# Surrogate-model predictions for materials that may not exist (not simulated directly)

According to ML-r2SCAN meta-GGA, Sn4MgCa3Rb8O16 in I-4 has a shear modulus of 19.3 GPa.